Machine-learning estimates, not calculations

We ran ML-HSE06 on the (B$_{Hf}$–Ag$_{Hf}$) defect complex in polar orthorhombic HfO$_{2}$ in Pca2$_{1}$ and found that its binding energy (positive if they attract) (Ag_Hf(0) + B_Hf(0) → Ag_Hf–B_Hf(0)) is 1.42 eV.